compound; space group; system; method; result
Lu1 O6 Y3; No. 206; Mn_Lu defect; ML-r2SCAN, against HSE06's band edges; depth of the defect's deepest level from the nearer band edge 2.4 eV
In1 La2 Rh3; No. 166; -; ML-r2SCAN; R at λ = 650 nm 56 %
Ca2 Ir2 Zr1; No. 15; -; ML-r2SCAN; ρ_0λ product 30 ×10⁻¹⁶ Ω m²
Au3 Ca2 Ge1; No. 69; -; ML-r2SCAN; Im ε_inter at ħω = 2 eV 12
Ca1 H1 In1 Sn1; No. 156; -; ML-r2SCAN+rVV10 shifted to the HSE06 gap; photon energy hν at the 10 per micron onset of direct absorption 1.8 eV
Bi1 Te6 Zr2; No. 12; -; ML-r2SCAN+rVV10; rms band velocity at the Fermi level 4.3 ×10⁵ m/s
Im-3m K(100) on R-3 ZnGeO3(0001); -; -; ML-r2SCAN+rVV10; shortest interatomic distance across the interface 2.6 Å
Mn1 Sc4 Y1; No. 123; -; ML-r2SCAN; Im ε_inter at ħω = 0.5 eV 51
Fe1 O8 Si2 Ta1; No. 119; -; ML-r2SCAN+U; effective mass of electrons along the crystallographic c axis 18 m₀
HfTiAs; Pnma; -; ML-PBEsol; tensile modulus 214 GPa
Rb2WOF6; Cm; -; ML-r2SCAN+U+rVV10; ρ 4.8 g/cm3
Hf3 N4 V1; No. 65; neutral Va_N defect; ML-r2SCAN; net moment change per monovacancy (ΔM_vac) 0.02 Bohr magnetons